Machine-learning estimates, not calculations

crystal	case	functional	energy gain upon Mo_Hf(0) + Sn_Hf(-2) → Mo_Hf–Sn_Hf(-2) [eV]
monoclinic HfO2	Mo on Hf's site next to Sn on Hf's site	surrogate HSE06	0.12